Output of a DFT surrogate for materials that may not exist

When O-site N in Ba2Sc2(B2O5)(BO3)2 (C2/c) is calculated with ML-DD-RSH-CAM (remark: further charges may be stable), the (0/-1) CTL above the VBM is 3.58 eV.

We ran ML-HSE on a Si-on-In antisite defect in CuInSiSe4 (I-4) (remark: further charges may be stable) and found that its (0/-1) CTL above the VBM is 1.91 eV.